Ag2 Al2 Ca4 Cs3 O12 Pa1 (P21/m), evaluated at temperature T = 300 K; ML-r²SCAN; volumetric specific heat at constant volume 2.02 MJ/(m³ K)
Mo2 O8 P1 (P212121), evaluated at temperature T = 300 K; ML-r²SCAN; volumetric specific heat at constant volume 2.14 MJ/(m³ K)
Ge1 S3 Se1 Zr1 (Pmn21), evaluated at temperature T = 300 K; ML-r2SCAN+rVV10; volumetric specific heat at constant volume 1.62 MJ/(m³ K)
La2 O6 Rb3 Y1 (R-3m), evaluated at temperature T = 300 K; ML-r²SCAN; volumetric specific heat at constant volume 1.97 MJ/(m³ K)
Ba2MnTeS2 (Pnma), at 300 K; ML-r2SCAN+rVV10; volumetric specific heat at constant volume 1.32 MJ/(m³ K)
ordered Mg0.125Cd0.875S (F-43m), evaluated at temperature T = 300 K; ML-r2SCAN+rVV10; volumetric specific heat at constant volume 1.54 MJ/(m³ K)
Al1 Cr8 Mg3 S16 (R3m), evaluated at temperature T = 300 K; ML-r²SCAN; volumetric specific heat at constant volume 1.96 MJ/(m³ K)
Ba1 Mg1 O6 Sn1 Te1 (Cmce), evaluated at temperature T = 300 K; ML-r²SCAN; volumetric specific heat at constant volume 2.29 MJ/(m³ K)
Ba1 P2 Se8 Th1 (P42/mbc), evaluated at temperature T = 300 K; ML-r2SCAN+rVV10; volumetric specific heat at constant volume 1.34 MJ/(m³ K)
Al1 Ba2 S5 Sb1 (Pnma), evaluated at temperature T = 300 K; ML-r2SCAN+rVV10; volumetric specific heat at constant volume 1.40 MJ/(m³ K)
ThV2O6 (C2/m), at 300 K; ML-r2SCAN+U; volumetric specific heat at constant volume 2.33 MJ/(m³ K)
Pb2P2O7 (P-1), at 300 K; ML-r²SCAN; volumetric specific heat at constant volume 2.00 MJ/(m³ K)
As6 Ca1 O24 Zr4 (P-1), evaluated at temperature T = 300 K; ML-r²SCAN; volumetric specific heat at constant volume 1.99 MJ/(m³ K)
As1 Be1 P1 Sn1 (I212121), evaluated at temperature T = 300 K; ML-r²SCAN; volumetric specific heat at constant volume 1.66 MJ/(m³ K)
As1 Ca4 O1 Sb1 (I4mm), evaluated at temperature T = 300 K; ML-r2SCAN+rVV10; volumetric specific heat at constant volume 1.59 MJ/(m³ K)
As4 Mg2 Si1 Sr1 Tl2 (I-42d), evaluated at temperature T = 300 K; ML-r2SCAN+rVV10; volumetric specific heat at constant volume 1.49 MJ/(m³ K)
ScAl3I15 (P6122), at 300 K; ML-r2SCAN+rVV10; volumetric specific heat at constant volume 0.96 MJ/(m³ K)
O18 Sc4 Si3 Ti4 (Pnnm), evaluated at temperature T = 300 K; ML-r²SCAN; volumetric specific heat at constant volume 2.53 MJ/(m³ K)
Ca3Ni3Se4O2 (Pmmn), at 300 K; ML-r2SCAN+U; volumetric specific heat at constant volume 2.08 MJ/(m³ K)
Mn2 O7 Y2 (Fd-3m), evaluated at temperature T = 300 K; ML-r2SCAN+U; volumetric specific heat at constant volume 2.80 MJ/(m³ K)
Ba5 Cl2 I2 O9 (P63/mmc), evaluated at temperature T = 300 K; ML-r²SCAN; volumetric specific heat at constant volume 1.60 MJ/(m³ K)
Gd2BiO3N (I4mm), at 300 K; ML-r²SCAN; volumetric specific heat at constant volume 2.17 MJ/(m³ K)
As6 Ba1 O24 Ti4 (R-3), evaluated at temperature T = 300 K; ML-r²SCAN; volumetric specific heat at constant volume 2.09 MJ/(m³ K)
Cu3 O4 Sr1 (Cmmm), evaluated at temperature T = 300 K; ML-r²SCAN; volumetric specific heat at constant volume 2.60 MJ/(m³ K)
Ga2 Mg1 Te4 (I-42m), evaluated at temperature T = 300 K; ML-r2SCAN+rVV10; volumetric specific heat at constant volume 1.25 MJ/(m³ K)
Si4ON4H2 (Cmc21), at 300 K; ML-r²SCAN; volumetric specific heat at constant volume 1.78 MJ/(m³ K)
Pt1 Sb1 Tb1 (F-43m), evaluated at temperature T = 300 K; ML-r²SCAN; volumetric specific heat at constant volume 1.69 MJ/(m³ K)
As6 Fe1 Mn4 Na1 O16 (P-1), evaluated at temperature T = 300 K; ML-r2SCAN+U; volumetric specific heat at constant volume 2.29 MJ/(m³ K)
Cs3AsTe3 (C2/m), at 300 K; ML-r2SCAN+rVV10; volumetric specific heat at constant volume 0.96 MJ/(m³ K)
Al1 Bi1 O6 Sm2 (R-3), evaluated at temperature T = 300 K; ML-r²SCAN; volumetric specific heat at constant volume 2.67 MJ/(m³ K)
Ga1 Ge3 Mn13 Nd3 Se13 (P63), evaluated at temperature T = 300 K; ML-r²SCAN; volumetric specific heat at constant volume 1.81 MJ/(m³ K)
Sb2Ti4S11 (C2/c), at 300 K; ML-r²SCAN; volumetric specific heat at constant volume 1.70 MJ/(m³ K)